However they are worded, all statements below give machine-learned estimates of the named method's results, not calculations or measurements. Some random noise has been added.

We consider Ga(010)/fluorite-type ThO2(110) with 2.7e14 F atoms per square centimetre between film and substrate (remark: not checked against measurements), for which the ML-estimated r2SCAN meta-GGA relaxed separation energy per unit area is 1.0 J m-2.
Q: What is the ML-estimated r²SCAN+rVV10 separation energy per unit area (after relaxation, impurity kept on the side that minimizes the energy) for an overlayer of Rh(111) on δ-MoN-type MoN(10-11) with S at 0.70 monolayer coverage at the buried interface (remark: this method has passed no lab check, and failed one on pairs that react)? A: 2.44 J m-2.
Checked the ML-estimated r2SCAN meta-GGA relaxed film-substrate work of separation for Co(0001) deposited over 6.3e14 O atoms per square centimetre on N-terminated δ-MoN-type MoN(11-20) (remark: not checked against measurements) and got 0.76 J m-2.
Within the ML-estimated r2SCAN meta-GGA approximation, the dopant segregation energy (best interface site relative to the semiconductor interior, negative if the interface is preferred) for interstitial vanadium at the interface that Si(100) forms with Mo3Ge (remark: an idealized interface) takes the value -2.6 eV.
The ML-estimated HSE06 hybrid DFT result for the interstitial binding energy (relative to the existing neutral cluster and a distant neutral interstitial, positive if bound) of the vacancy-centred Zn4V cluster in diamond cubic elemental silicon after capturing Nb at an interstitial site is 2.2 eV.
The ML-estimated HSE06 hybrid DFT prediction for the binding energy E_b (positive means attraction) for neutral defects of the strontium–chlorine complex (Sr(Ge)–Cl(Ge)) in diamond-cubic Ge is about 3.29 eV.
With exchange and correlation described by ML-estimated r2SCAN meta-GGA, the interfacial segregation energy for a substitutional B atom located at the Si(110)/YIn3 boundary (remark: an idealized interface) is -0.7 eV.
Applied to Si on O's site next to interstitial Ag in monoclinic ZrO2 (P21/c), ML-estimated HSE06 hybrid DFT gives the association energy for neutral pair from neutral constituents (isolated defects minus complex) as 2.85 eV.
The entry for a complex of the Ru interstitial and a substitutional F atom in diamond-cubic germanium records the ML-estimated HSE06 hybrid DFT binding energy (positive if they attract) (between neutral defects) as 2.2 eV.
Here the association energy (energy cost of separating the pair) for neutral pair from neutral constituents for a B self-interstitial complexed with Mo at the B position in zinc-blende BAs is given by ML-estimated HSE06 hybrid DFT as 1.9 eV.
In this work, the binding energy (positive if they attract) (between neutral defects) for the (Se_{C}–P_{C}) defect complex in carbon (Fd3̄m) at the ML-estimated HSE06 hybrid DFT level is about 0.3 eV.
With exchange and correlation described by ML-estimated r2SCAN meta-GGA, the dopant segregation energy (positive if the dopant prefers the semiconductor interior to every interface site) for an interstitial Mo atom at the interface between a-TiZrO4 and Ge(100) (remark: an idealized interface; a learned potential made the glass) is about -1.5 eV.
Based on ML-estimated r²SCAN+rVV10, the relaxed film-substrate work of separation for a layer of TiN(001) on a substrate of fluorite-type CaF2(110) with P at 0.61 monolayer coverage sandwiched between them (remark: this method failed a lab check: a work of adhesion's change between two substrates) is estimated at 0.2 J m-2.
When Pd on Ge's site next to Te on O's site in rutile GeO2 (P42/mnm) is treated with ML-estimated HSE06 hybrid DFT, the binding energy of the complex (neutral pair from neutral constituents, positive means attraction) is 1.97 eV.
ML-estimated HSE06 hybrid DFT puts the interstitial trapping energy for the F interstitial trapped by a complex of one vacancy and four Bi on adjoining lattice sites in diamond-cubic Ge (Fd-3m) (remark: all defects neutral) at 0.8 eV.
In the case of a vacancy decorated with one C and two Te on adjacent substitutional sites in elemental silicon-I, the total neutral-cluster binding energy from ML-estimated HSE06 hybrid DFT is about 6.4 eV.
In ML-estimated r²SCAN+rVV10, the film-substrate work of separation (including relaxation, with the impurity remaining on the surface where it is more stable) associated with a film of Al(111) on fluorite-type SrF2(110) with B at an areal density of 9.9 nm^-2 at the interface (remark: this method failed a lab check: a work of adhesion's change between two substrates) is 0.45 J m-2.
